Surrogate-model predictions

## film of TiAlN2(001) [rock salt (100)] on In2Ge2O7(010)
estimated r2SCAN+rVV10 results
remark: this method failed a lab check: work of separation
work of separation: 2.43 J/m²

## Cd(0001)/β-silicon nitride-structured Si3N4(0001) interface
estimated r2SCAN+rVV10 results
remark: this method failed its lab check
work of separation: 0.94 J/m²

## film of Sn(110) on CdCN2(01-12)
estimated r2SCAN+rVV10 results
remark: this method failed a lab check: work of separation
work of separation: 0.47 J/m²

## film of Zr2N2S(0001) on HfS2(0001)
estimated r2SCAN+rVV10 results
work of separation: 0.65 J/m²

## film of LaNi2(111) on SrPd5(10-10)
estimated r2SCAN+rVV10 results
work of separation: 4.03 J/m²

## film of TmAu(100) on Sr2Ru3O10(10-1)
estimated r2SCAN+rVV10 results
work of separation: 5.17 J/m²

## film of PdGa(111) on HfGeO4(112)
estimated r2SCAN+rVV10 results
remark: this method failed a lab check: work of separation
work of separation: 1.58 J/m²

## film of NbO(100) on ThRh3(111)
estimated r2SCAN+rVV10 results
work of separation: 3.91 J/m²

## P21/c MoO2(10-1) on Fm-3m K2Te(111)
estimated r2SCAN+rVV10 results
remark: this method failed a lab check: work of separation
work of separation: 0.47 J/m²

## film of Pb2ZrTiO6(100) [perovskite (110)] on InGaP2(100) [zincblende (110)]
estimated r2SCAN+rVV10 results
work of separation: 1.12 J/m²

## film of CoSi(100) on Ag(100)
estimated r2SCAN+rVV10 results
work of separation: 2.24 J/m²

## film of SrMg(100) on Ti(10-11)
estimated r2SCAN+rVV10 results
work of separation: 2.13 J/m²

## film of Tc(10-10) on Mo3Ge(111)
estimated r2SCAN+rVV10 results
work of separation: 4.79 J/m²

## film of Ba2ZnBi2(010) on PbCl2(001)
estimated r2SCAN+rVV10 results
work of separation: 0.54 J/m²

## film of Sb2Te3(0001) on SnS2(0001)
estimated r2SCAN+rVV10 results
work of separation: 0.24 J/m²

## film of ZrMo2(110) on fcc Co(110)
estimated r2SCAN+rVV10 results
work of separation: 4.65 J/m²

## P6/mmm YCo5(0001) on R-3m GeSb2Te4(0001)
estimated r2SCAN+rVV10 results
remark: this method failed a lab check: work of separation
work of separation: 1.61 J/m²

## Fm-3m SrS(100) on Pa-3 RuSe2(100)
estimated r2SCAN+rVV10 results
work of separation: 0.67 J/m²

## P63/mmc Li3As(0001) on Pna21 CdP2(100)
estimated r2SCAN+rVV10 results
work of separation: 0.86 J/m²

## La(111)/NiGe(011) interface
estimated r2SCAN+rVV10 results
remark: this method has passed no lab check, and failed one on pairs that react
work of separation: 3.05 J/m²

## film of TaN(11-20) (P-62m) on YSe(100)
estimated r2SCAN+rVV10 results
work of separation: 2.65 J/m²

## film of PtCoO2(01-12) on K(110)
estimated r2SCAN+rVV10 results
work of separation: 1.2 J/m²

## film of Zr3O(0001) on AlGaN2(100) [wurtzite (11-20)]
estimated r2SCAN+rVV10 results
remark: this method failed a lab check: work of separation
work of separation: 3.45 J/m²

## P-6m2 NbN(10-10) on Fm-3m NiSi2(110)
estimated r2SCAN+rVV10 results
work of separation: 1.59 J/m²